Estimates only: a machine-learned model predicted what each named method would give, and no value below is a calculation or measurement. Some random noise has been added.

Note on the magnesium(0001)/scandium oxide (110) junction incorporating C at 5.1 atoms per nm² (remark: not checked against measurements): relaxed work of separation with ML-estimated r²SCAN is 0.6 J m-2.
In the ML-estimated r²SCAN description of tin(100) on B-terminated scandium diboride (11-21) with Al at an areal density of 9.5 nm^-2 where the two meet (remark: not checked against measurements), the separation energy per unit area (after relaxation, impurity kept on the side that minimizes the energy) is 1.5 J m-2.
Note that the ML-estimated r²SCAN relaxed interfacial work of separation for a film of titanium nitride (001) on α-cristobalite-type silica(001) with 6.3e14 atoms/cm² of O at the interface (remark: not checked against measurements) is 1.81 J m-2.
According to ML-estimated r²SCAN, the relaxed work of adhesion for the tin(100)/gallium nitride (10-10) stack with 7.0e14 B atoms per square centimetre between the layers (remark: not checked against measurements) equals 0.8 J m-2.
Method: ML-estimated r²SCAN; property: relaxed interfacial work of separation; structure: magnesium titanate (10-14) covered first with 8.0e14 C atoms per square centimetre and then with titanium nitride (001) (remark: not checked against measurements); value: 0.87 J m-2.
With exchange and correlation described by ML-estimated r²SCAN, the interfacial work of separation for copper(111)/rutile-type titanium dioxide (110) with N at a dose of 9.1e14 cm^-2 between film and substrate (remark: not checked against measurements) is 0.1 J m-2.
The work of separation (relaxed, with the impurity staying on whichever surface gives the lower energy) that ML-estimated r²SCAN assigns to a layer of silver(111) on a substrate of Ta-terminated tungsten carbide-type tantalum nitride (10-11) with 1.8e14 atoms/cm² of F sandwiched between them (remark: not checked against measurements) is 1.6 J m-2.
The table lists the ML-estimated r²SCAN+rVV10 work of separation for copper(111) in contact with lithium fluoride (110) across an interface containing Mn at a coverage of 1/3 ML (remark: this method failed a lab check: a work of adhesion's change between two substrates) as 1.1 J m-2.
With exchange and correlation described by ML-estimated r²SCAN+rVV10, the relaxed interfacial work of separation for a film of indium(101) on B-terminated vanadium diboride (0001) with 0.43 ML of Cl at the interface (remark: this method has passed no lab check, and failed one on pairs that react) is 1.5 J m-2.
Next is palladium(111) bonded to beryllium aluminate (100) with S at 11.1 atoms per nm² in between (remark: this method failed a lab check: a work of adhesion's change between two substrates), where ML-estimated r²SCAN+rVV10 puts the work of separation after relaxation at 0.6 J m-2.
Entry for the silver(001)-on-ditantalum boride (101) interface carrying a sheet density of 9.2e14 Cl atoms per cm² (remark: not checked against measurements): ML-estimated r²SCAN work of separation after relaxation = about 0.5 J m-2.
For an interface holding an amount of B equivalent to 1 ML between tantalum(110) and titanium monoboride (101) (remark: this method has passed no lab check, and failed one on pairs that react), the interfacial work of separation expected from ML-estimated r²SCAN+rVV10 is about 5.2 J m-2.
